Within ML-r2SCAN meta-GGA, the (01-13) surface of LiY3Mg2 (space group P-3m1) is found to have an electron work function of 3.35 eV.

Within ML-r2SCAN meta-GGA, the (102) surface of LaMg6In2 (space group P4/mmm) is found to have an electron work function of 3.73 eV.

Within ML-r²SCAN+rVV10, Sr3GaSb3 (space group P21/c) is found to have a hole eff. mass of 0.46 m_0.

Sn on the Sb site in HgGa4Sb4Te (space group R3m) was studied in ML-DD-RSH-CAM (remark: further charges may be stable), where its transition level ε(-/0) measured from the VBM equals 0.00 eV.

Within ML-r2SCAN meta-GGA, K2NaReH7 (space group Imm2) is found to have a me* of 1.40 m_0.

W2Mo2N3(10-10) surface (space group P63/mmc) was studied in ML-GGA-PBEsol, where its electron work function equals 5.08 eV.

Within ML-r²SCAN+rVV10 with HSE06 band edges, a L21 Co2FeSi (110) contact on rhombohedral BaTiO3 (11-20) (remark: this method failed a lab check) is found to have an n-type SBH of 0.22 eV.

amorphous Co68B24Zn8 alloy was studied in ML-r2SCAN meta-GGA (remark: a learned potential made the glass; the modulus is about 15% above a fully relaxed glass's), where its elastic modulus equals 176 GPa.

Cr on the B site in B4As3P (space group Pmn21) was studied in ML-HSE06 hybrid DFT (remark: further charges may be stable), where its transition level ε(-/0) measured from the VBM equals 1.01 eV.

Within ML-HSE06 hybrid DFT, Mg on the Al site in AgHg2AlTe4 (space group I-42m) (remark: further charges may be stable) is found to have a transition level ε(-/0) measured from the VBM of 0.03 eV.

Within ML-r²SCAN+rVV10, the Fe (110)–HfS2 monolayer interface is found to have a work per unit area to rigidly separate the interface of 1.65 J m-2.

Within ML-r2SCAN meta-GGA, Mg2ZnIn (space group Pmmm) is found to have an intraband plasma frequency of 8.69 eV.